{"formula": "Mg₁₅Ge₅Te₈₀ glass", "xc": "ML-HSE", "remark": "a learned potential made the glass", "estimated band gap excluding tail states [eV]": 1.38}
{"formula": "22.6Al₂O₃-21Ta₂O₅-38.7SiO₂-17.7La₂O₃ glass (mol%)", "xc": "ML-r²SCAN", "remark": "a learned potential made the glass", "estimated electronic band gap taking tail states into account [eV]": 4.09}
{"formula": "22La₂O₃-39SiO₂-22TiO₂-17.1SrO glass (mol%)", "xc": "ML-HSE", "remark": "a learned potential made the glass", "estimated electronic band gap taking tail states into account [eV]": 4.93}
{"formula": "Si₀.₆₁La₀.₂₇Sr₀.₁₂O₀.₉₈₄N₀.₅₀₇ glass", "xc": "ML-HSE", "remark": "a learned potential made the glass", "estimated electronic band gap taking tail states into account [eV]": 4.25}